Estimates, from a fitted model

For each compound: ML-estimated elastic constant c12 [GPa]; ML-estimated Young modulus [GPa]
Im$\bar{3}$m TeCl$_6$ = 4.79 11.4
DyMn$_2$Ni = 57 109
CsGeIBr$_4$ = 5.2 13.4
TaPb$_2$ = 67 77
TiC$_{0.8736}$Ge$_{0.0364}$ = 108 421
Eu$_2$MgCdTe$_2$Se$_2$ = 27.7 50
RbTeCl6 = 7.8 13.6
Li3Tm4Nb3S15 = 35.6 68
CoPb$_3$ = 39.3 53
Ca$_5$GdNi = 17.5 27.5
BaRhAl = 36.4 48.0
Lu2Zn13.6Au3.4 = 71 123
ZrB$_2$Al = 90 352
Ta$_{0.41}$W$_{0.59}$ = 190 292
Al$_3$Te$_4$ = 11.3 37.2
NiGeCu2 = 135 132